Rough figures, taken from calculations and perturbed at random.

For Ca$_{Ga}$ in Ga1 N1, the (1-/0) defect level below the bottom of the conduction band at the approximate hybrid DFT (HSE06) level of theory is 2.3 eV.
With the approximate hybrid DFT (HSE06) functional, the E$_{bind}$ for neutral pair from neutral constituents (energy cost of separating the pair) for Na$_{Sn}$–Ga$_{Sn}$ in α-SnO (No. 129) works out to 0.77 eV.
Modelling C2/c SrSiO3(11-1) on R-3m NaYS2(10-11) with approximate r2SCAN+rVV10 with HSE06 band edges, one finds that the E$_v$(film) - E$_v$(substrate) is -2.0 eV.
For the change in band offsets (germanium relative to silicon) for tin substituted for germanium or silicon at the interface of Ge grown on Si(110) (incorporated dose: 1.59x10^14 at/cm2), the approximate DFT (r2SCAN) value is 0.0 eV.
If you need the migration energy (E$_m$) for three-dimensional transport for Sn migration by the interstitial mechanism in BAs (F-43m, zinc-blende, charge 0), approximate DFT (r2SCAN) gives 3.1 eV.
The approximate DFT (r2SCAN) result for the Gibbs energy of GB segregation of Zr solute in Pt at 850 K is about -0.21 eV.
